Q: What does ML-r2SCAN+rVV10 give for A15 Ta3Sb(310)?
A: The electron work function is 4.1 eV.

Q: What does ML-r2SCAN with HSE06 band edges give for a manganese dopant on a gallium site in Ga4As3P in P-43m, no. 215 (in the growth that favours it most) (remark: further charges may be stable)?
A: The defect formation enthalpy with the Fermi energy at midgap is 0.4 eV.

Task: estimate the ML-r2SCAN+rVV10 result for a-LaBiZrON (30 at.% La, 10.1 at.% Bi, 2.1 at.% Zr, 44.5 at.% O and 13.3 at.% N) (remark: a learned potential made the glass).
Answer: E_form -2.7 eV atom⁻¹

Q: What does ML-r2SCAN give for RhPd3Sb8 in C2/c, no. 15?
A: The electron-phonon resistivity at 300 K is 32 μΩ·cm.

Task: estimate the ML-HSE06 result for a silver dopant on a cadmium site in CdS in Fm-3m, no. 225 (remark: further charges may be stable).
Answer: charge-state transition level (0/-) referenced to the VBM 0.5 eV

Q: What does ML-r2SCAN give for a pair of Hf_Mo and Mo_Hf antisite defects in LaHf4Mo2 in P4_2/mnm, no. 136 (charge: 0)?
A: The swap energy ΔE_swap for two nearby atoms is 0.7 eV.

Task: estimate the ML-r2SCAN result for Ba4Ir6O19 in Immm.
Answer: predicted energy band gap 0.0 eV

Q: What does ML-r2SCAN+rVV10 with HSE06 band edges give for CuZn(110) on Li3PO4(110) (lithiophosphate structure)?
A: The ΦBn is 4.8 eV.